These calculated values have been blurred a little, so none is exact.

With exchange and correlation described by approximate r2SCAN meta-GGA, the transition level above valence band (-2/-3) for a Nb_Hf-Sr_Hf pair in monoclinic HfO2 (P21/c) is 4.20 eV.
With approximate r2SCAN meta-GGA, the transition level above valence band (-1/-2) for a F_O-H_i pair in cubic Y2O3 (Ia-3) is about 4.79 eV.
In the approximate r2SCAN meta-GGA description of a Ca_Al-V_Al pair in alpha-Al2O3 (remark: Ca_Al–v_Al(-1) can rearrange into a lower defect; Ca_Al–v_Al can rearrange into a lower defect), the transition level above valence band (-1/-2) is about 1.11 eV.
[approximate r2SCAN meta-GGA] The transition level above valence band (+2/+1) for an Ag_Zn-Si_Zn pair in wurtzite ZnO is -0.11 eV.
Based on approximate HSE06 hybrid DFT, the transition level above valence band (0/-1) for a F_O-Ti_Hf pair in ordered Hf0.5Zr0.5O2 (Pc, an ordered alloy) is estimated at about 4.67 eV.
With exchange and correlation described by approximate HSE06 hybrid DFT, the transition level above valence band (+1/0) for Si on B's site next to a vacancy of B in h-BN (P63/mmc) (remark: Si_B–v_B(+1) has rearranged away from the named sites) is 1.41 eV.
Evaluating the transition level above valence band (0/-1) for Hf on Zr's site next to Si on Zr's site in monoclinic ZrO2 (P21/c) with approximate HSE06 hybrid DFT gives 4.92 eV.
